tetragonal As2Fe4Ge2KY in #123 by ML-r2SCAN meta-GGA => shear modulus of elasticity 31.6 GPa
tetragonal Au4Cu4Sn in #87 by ML-r2SCAN meta-GGA => shear modulus of elasticity 23.5 GPa